Surrogate-model predictions

tantalum diboride (10-12) (P6/mmm) deposited on titanium nitride (100) (Fm-3m)
functional: ML-r2SCAN+rVV10
interface separation energy: 3.2 J/m^2

yttrium disilicide (001) (I41/amd) deposited on titanium monoxide (201) (C2/m)
functional: ML-r2SCAN+rVV10
interface separation energy: 2.4 J/m^2

sodium(110)/ζ-Fe2N-structured ditungsten carbide (111) interface
functional: ML-r2SCAN+rVV10
remark: this method has passed no lab check, and failed one on pairs that react
work of interfacial separation per unit area: 1.4 J/m^2

Sr3P2O8(0001) (R-3m) deposited on yttrium scandate (110) (Pnma)
functional: ML-r2SCAN+rVV10
interface separation energy: 1.4 J/m^2